ML-HSE06 + SOC predicts that an AlₓGa₁₋ₓAs (x = 0.25)/aluminum phosphide heterostructure, coherently strained to (110)-oriented Al₀.₀₆₂₅Ga₀.₉₃₇₅As (remark: this method failed a lab check) has a barrier height for electrons going from Al₀.₂₅Ga₀.₇₅As to AlP of -0.39 eV.